Formula  Method  Remark  Formation energy [eV atom⁻¹]
a-Ge$_{31}$S$_{69}$ (at.%)  ML-r2SCAN+D3  a learned potential made the glass  -0.25
a-Al$_{0.48}$Ga$_{0.46}$Y$_{0.06}$O$_{0.863}$N$_{0.425}$  ML-DFT (r2SCAN)  a learned potential made the glass  -2.15
a-(SiO$_2$)$_{0.919}$(Al$_2$O$_3$)$_{0.043}$(Y$_2$O$_3$)$_{0.038}$  ML-DFT (r2SCAN)  a learned potential made the glass  -2.98
a-(SrO)$_{0.587}$(Ta$_2$O$_5$)$_{0.087}$(TiO$_2$)$_{0.174}$(SiO$_2$)$_{0.152}$  ML-DFT (r2SCAN)  a learned potential made the glass  -3.20
a-(SiO$_2$)$_{0.71}$(Y$_2$O$_3$)$_{0.29}$  ML-DFT (r2SCAN)  a learned potential made the glass  -3.33
a-Si$_{0.94}$Sc$_{0.06}$O$_{1.689}$N$_{0.188}$  ML-DFT (r2SCAN)  a learned potential made the glass  -2.72
a-(SiO$_2$)$_{0.936}$(Al$_2$O$_3$)$_{0.037}$(Y$_2$O$_3$)$_{0.027}$  ML-DFT (r2SCAN)  a learned potential made the glass  -2.96
a-(SiO$_2$)$_{0.87}$(In$_2$O$_3$)$_{0.13}$  ML-DFT (r2SCAN)  a learned potential made the glass  -2.72
a-Si$_9$As$_{79}$S$_{12}$ (at.%)  ML-r2SCAN+D3  a learned potential made the glass  -0.03
amorphous Si49Mg37Sc14 oxide  ML-DFT (r2SCAN)  a learned potential made the glass  -3.03
a-Si$_{13}$As$_{22}$S$_{65}$ (at.%)  ML-r2SCAN+D3  a learned potential made the glass  -0.29
a-Si$_{0.94}$Mg$_{0.06}$O$_{0.97}$N$_{0.647}$  ML-DFT (r2SCAN)  a learned potential made the glass  -2.06
a-Ga$_{17}$Si$_{11}$Se$_{72}$ (at.%)  ML-r2SCAN+D3  a learned potential made the glass  -0.32
amorphous Y48Si34La18 oxynitride with 22% N  ML-DFT (r2SCAN)  a learned potential made the glass  -3.05
amorphous Ge13Si18Sb6Se63  ML-r2SCAN+D3  a learned potential made the glass  -0.29
amorphous As oxynitride with 37% N  ML-DFT (r2SCAN)  a learned potential made the glass  -1.17
a-(SiO$_2$)$_{0.936}$(Sc$_2$O$_3$)$_{0.037}$(Al$_2$O$_3$)$_{0.027}$  ML-DFT (r2SCAN)  a learned potential made the glass  -2.96
a-Ge$_{16}$Si$_{25}$As$_{11}$Se$_{48}$ (at.%)  ML-r2SCAN+D3  a learned potential made the glass  -0.20
a-As$_{24}$Sb$_{21}$Se$_{40}$S$_{15}$ (at.%)  ML-r2SCAN+D3  a learned potential made the glass  -0.09
a-Ga$_{24}$As$_{19}$Se$_{36}$S$_{21}$ (at.%)  ML-r2SCAN+D3  a learned potential made the glass  -0.36
a-Si$_{0.81}$Sc$_{0.09}$Y$_{0.1}$O$_{1.531}$N$_{0.249}$  ML-DFT (r2SCAN)  a learned potential made the glass  -2.75
a-Ge$_{23}$Si$_{11}$Te$_{66}$ (at.%)  ML-r2SCAN+D3  a learned potential made the glass  0.05
a-(La$_2$O$_3$)$_{0.478}$(Al$_2$O$_3$)$_{0.292}$(GeO$_2$)$_{0.23}$  ML-DFT (r2SCAN)  a learned potential made the glass  -3.30
a-Al$_{0.36}$La$_{0.32}$Si$_{0.32}$O$_{1.207}$N$_{0.302}$  ML-DFT (r2SCAN)  a learned potential made the glass  -2.87